Machine-learning estimates, not calculations

When a single Co interstitial with the H_i defect as its nearest neighbour in 4H-SiC in P63mc is calculated with surrogate HSE06, the charge-conserving binding energy for Co_i(+1) + H_i(+1) → Co_i–H_i(+2) is 0.15 eV.
We ran ML-estimated HSE06 on the Br_O-Ti_Hf pair in polar orthorhombic HfO2 and found that its pair binding energy (Br_O(+3) + Ti_Hf(0) → Br_O–Ti_Hf(+3)) is 0.8 eV.
When an extra, interstitial Si atom beside a Li interstitial in diamond cubic Si in Fd-3m is calculated with surrogate HSE06, the binding energy (attraction positive) for Li_i(+1) + Si_i(-1) → Li_i–Si_i(0) is 1.16 eV.
When the Ca-on-Ga substitution with Ge substituting for Ga as its nearest neighbour in wurtzite GaN in P63mc is calculated with estimated HSE06, the binding energy in the neutral charge state is 3.27 eV.
We ran estimated HSE06 on Cl on O's site next to Ge on Zn's site in wurtzite ZnO in P63mc and found that its pair binding energy (Cl_O(+1) + Ge_Zn(+2) → Cl_O–Ge_Zn(+3)) is -1.36 eV.
We ran ML-predicted HSE06 on C at an Al site paired with a Fe_Al substitution in α-Al2O3 in R-3c and found that its binding energy for C_Al(0) + Fe_Al(-1) → C_Al–Fe_Al(-1) is 1.09 eV.
When a complex of substitutional copper on the zirconium sublattice and a hafnium vacancy in HfZrO4 in Pc (an ordered alloy) is calculated with ML-estimated HSE06, the pair binding energy at total charge 0 is 1.25 eV.
When the first-neighbour pair formed by O at an interstitial site and F on the O sublattice in monoclinic ZrO2 is calculated with ML-estimated HSE06, the binding energy in the neutral charge state is 2.69 eV.
We ran ML-estimated HSE06 on the C_O-Cu_i complex in rutile SnO2 and found that its binding energy with the Fermi level at the conduction band's bottom is 1.36 eV.